Estimated by a model fitted to DFT

{"formula": "tetragonal PrSF(001)/cubic Cu3TaS4(100)", "xc": "estimated r²SCAN+rVV10", "work of separation [J/m²]": 0.85}
{"formula": "rutile IrO2(110)/tetragonal Sr4As2O(101)", "xc": "estimated r²SCAN+rVV10", "remark": "this method failed a lab check: work of separation", "work of separation [J/m²]": 1.94}
{"formula": "tetragonal CrO2(110)/trigonal SrMg2N2(0001)", "xc": "estimated r²SCAN+rVV10", "remark": "this method failed a lab check: work of separation", "work of separation [J/m²]": 1.98}
{"formula": "P-3m1 Ta2C(01-11) on Immm CsO(010)", "xc": "estimated r²SCAN+rVV10", "remark": "this method failed a lab check: work of separation", "work of separation [J/m²]": 1.95}
{"formula": "fcc Ag(110)/rhombohedral MoS2(0001)", "xc": "estimated r²SCAN+rVV10", "remark": "this method failed a lab check: work of separation", "work of separation [J/m²]": 0.83}
{"formula": "P63/mmc Ta4AlC3(0001) on Fd-3m MgCu2(100)", "xc": "estimated r²SCAN+rVV10", "work of separation [J/m²]": 3.53}
{"formula": "tetragonal WSi2(101)/rhombohedral TlBiS2(10-11)", "xc": "estimated r²SCAN+rVV10", "remark": "this method failed a lab check: work of separation", "work of separation [J/m²]": 1.26}
{"formula": "hexagonal ZrB2(10-11)/tetragonal HfO2(100)", "xc": "estimated r²SCAN+rVV10", "remark": "this method failed a lab check: work of separation", "work of separation [J/m²]": 1.84}
{"formula": "AlB2-type YSi2(11-20)/fcc Cu(100)", "xc": "estimated r²SCAN+rVV10", "work of separation [J/m²]": 2.3}
{"formula": "tetragonal LuVO4(100)/trigonal BiPO4(10-10)", "xc": "estimated r²SCAN+rVV10", "work of separation [J/m²]": 1.44}
{"formula": "cubic Mo3Ga(100)/Chevrel-phase Mo3Te4(10-11)", "xc": "estimated r²SCAN+rVV10", "work of separation [J/m²]": 2.38}
{"formula": "orthorhombic CaBr2(010)/tetragonal Cu2HgSiTe4(001)", "xc": "estimated r²SCAN+rVV10", "work of separation [J/m²]": 0.26}